Estimates, from a fitted model

For each compound: ML-estimated formation enthalpy [eV atom⁻¹]; ML-estimated atomic volume [Å³ per atom]
AcCl₆Ga, -2.14, 28.3
In₃Np₂, -0.32, 25.2
Pt₂Th, -1.21, 20.3
Li₄O₅Pu, -2.55, 10.00
CeCuTh₁₂, -0.07, 31.2
BeCl₇Pa, -1.93, 27.9
Br₆K₂PuRb, -2.01, 38.0
O₆RbTcTh, -2.46, 16.55
Th3C2, -0.56, 22.3
O₆Te₂Th, -2.15, 15.14
AmPt2, -1.00, 18.50
N₂SeTh₂, -2.21, 20.0